non-crystalline aluminum silicon niobium oxynitride (Si/(Al+Si+Nb) = 0.34, Nb/(Al+Si+Nb) = 0.25, N/(N+O) = 0.3)
functional: ML-r2SCAN meta-GGA
remark: a learned potential made the glass
DC dielectric constant: 11

amorphous Hf77Sc13Lu10 oxide
functional: ML-r2SCAN meta-GGA
remark: a learned potential made the glass
DC dielectric constant: 19